Learned estimates of DFT results for known or invented materials (not calculations):

formula  symmetry  functional  formation enthalpy [eV per atom]
Th6Al9B7Pt14  Ibam  ML-r2SCAN  -1.02
V2Si2O7  C2/m  ML-r2SCAN+U  -2.83
HfZrI8  C2  ML-rev-vdW-DF2  -0.91
magnesium orthoarsenate (Mg3(AsO4)2)  I-4  ML-r2SCAN  -2.19
Ca3Sb29As3P2  P4/nmm  ML-PBEsol  -0.13
SnMnO3  P4_2/mcm  ML-r2SCAN+U  -1.94
ordered Ba2Si0.5Ge0.5Te2Se2  R3  ML-r2SCAN+rVV10  -1.46
ordered Ba3.5Sr0.5W  Pm-3m  ML-r2SCAN  0.20
Ca7Y14HfSiAs15  P4/mbm  ML-r2SCAN  -1.45
CaGe4O9  P321  ML-r2SCAN  -2.06
Cr8Sc7SbO24  P-1  ML-r2SCAN0  -2.98
Hg9H10N4O4  P-1  ML-r2SCAN+rVV10  -0.28